tetragonal tungsten disilicide (001)/cubic lanthanum oxide (110)
functional: ML-r²SCAN+rVV10
interface dipole: 2.92 eV

Fm-3m SrF2(110) on P42/nmc Zn3P2(001)
functional: ML-r²SCAN+rVV10
interface dipole: -1.95 eV

trigonal tantalum hemicarbide (0001)/hexagonal molybdenum diselenide (0001)
functional: ML-r²SCAN+rVV10
interface dipole: 0.43 eV

orthorhombic cobalt digermanide (111)/chalcopyrite CaGeN2(001)
functional: ML-r²SCAN+rVV10
interface dipole: 1.13 eV

X1-La2SiO5(010)/orthorhombic strontium zirconate (010)
functional: ML-r²SCAN+rVV10
interface dipole: 0.06 eV

cubic barium fluoride (111)/tetragonal copper indium diselenide (101)
functional: ML-r²SCAN+rVV10
interface dipole: -0.98 eV

rhombohedral Ge4As2Te7(0001)/rhombohedral RbSmS2(10-14)
functional: ML-r²SCAN+rVV10
interface dipole: 0.34 eV

cubic sodium bromide (110)/tetragonal Bi2OS2(001)
functional: ML-r²SCAN+rVV10
interface dipole: -0.18 eV

cubic zinc selenide (110)/tetragonal magnesium fluoride (100)
functional: ML-r²SCAN+rVV10
interface dipole: 0.02 eV

P21/m Pt6Si5(001) on Cmc21 Si2N2O(110), fit 2
functional: ML-r²SCAN+rVV10
interface dipole: 0.04 eV

Fm-3m BaO(100) on Ia-3 Lu2O3(100)
functional: ML-r²SCAN+rVV10
interface dipole: -1.08 eV

Cmcm TiSi2(021) on Pm-3m ScF3(110), fit 2
functional: ML-r²SCAN+rVV10
interface dipole: -1.27 eV